Properties predicted by machine learning for materials that may not exist (not first-principles results)

[ML-r2SCAN+U shifted to the HSE06 gap] Sr₂YCrAs₄O₁₆ [P6₃/mmc, no. 194]: direct absorption edge (α = 10 μm⁻¹) = 5.39 eV
[ML-r2SCAN shifted to the HSE06 gap] BaSr₃Li₈H₁₆ [Fddd, no. 70]: zero-frequency electronic refractive index = 1.89
[ML-DFT (r2SCAN)] BaCa₂LaPd [P4/mmm, no. 123]: transverse acoustic velocity = 1.94 km/s
[ML-DFT (r2SCAN)] Ti₅AlSi₄ [P4/m, no. 83]: maximum plasma frequency = 2.91 eV
[ML-DFT (r2SCAN)] ZrSc₂In₂PdRhW [P4mm, no. 99]: imaginary part of the dielectric constant due to interband transitions at 3 eV = 15.8
[ML-DFT (r2SCAN)] SrPd₅In₇ [Imm2, no. 44]: CIELAB lightness L* = 81.6
[ML-r2SCAN+U and HSE06] strontium orthoplumbate [I4/mmm, no. 139]: sum of IR intensities = 5132 km/mol
[ML-r2SCAN with spin–orbit coupling] CaGeO₂(O₂) [P2₁/c, no. 14]: r2SCAN band gap with spin-orbit coupling = 3.67 eV